Estimates only: a machine-learned model predicted what each named method would give, and no value below is a calculation or measurement. Some random noise has been added.

When a vacancy whose nearest neighbours include four Se in silicon with one Ti atom in an interstitial position attached is treated with ML-predicted HSE06, the interstitial detachment energy (cost of moving the added interstitial far from the cluster, all species neutral) is 0.1 eV.
Evaluating the pair dissociation energy (energy needed to split the neutral pair into isolated neutral defects) for the nearest-neighbour pair of substitutional Br on the Si site and substitutional Sc on the Si site in SiGe with ML-predicted HSE06 gives 1.3 eV.
Within ML-predicted HSE06, the binding energy (energy released when two neutral defects form a neutral pair) for substitutional Ru on the Si site with Sr at a site normally held by Si as its nearest neighbour in silicon comes to 1.8 eV.
Checked the ML-predicted HSE06 pair stabilization energy (energy saved by combining two neutral defects into a neutral complex) for the nearest-neighbour configuration of Na occupying one Si site and the Co_i defect in SiGe, ordered as zinc blende (the real alloy is random) and got 2.16 eV.
With exchange and correlation described by ML-predicted HSE06, the interstitial trapping energy (energy before capture minus energy after, neutral charge states throughout) for the complex formed when the Na interstitial joins a cluster of two C substituted next to a vacancy in Ge is 3.4 eV.
System: germanium with one O atom in an interstitial position sitting right next to Mg occupying one Ge site (remark: all defects neutral); functional: ML-predicted HSE06; defect-defect binding energy: 1.3 eV.
Here the neutral-interstitial binding energy for the Co interstitial attached to the Ga4V cluster in germanium is given by ML-predicted HSE06 as 2.45 eV.
For the overall cluster binding energy (all species neutral, positive when more stable than the fully separated parts) of a complex of one vacancy and two B and one Bi on adjoining lattice sites in germanium, ML-predicted HSE06 yields 1.89 eV.
In this work, the defect-pair binding energy (all species neutral, positive for attraction) for an extra W atom between lattice sites adjacent to Ag at a site normally held by Ge in SiGe, ordered as zinc blende (the real alloy is random) at the ML-predicted HSE06 level is 1.36 eV.
Result for a pair of adjacent defects in silicon comprising an extra Zn atom between lattice sites and Se on the Si sublattice (remark: all defects neutral), ML-predicted HSE06 level, defect-defect binding energy: about 1.1 eV.
